Rough figures, taken from calculations and perturbed at random

When diffusion of interstitial F in GeO2 (germanium(IV) oxide) (P3121) (α-quartz, q=+1) is calculated with approximate r2SCAN, the E_mig along [0 0 1] is 0.54 eV.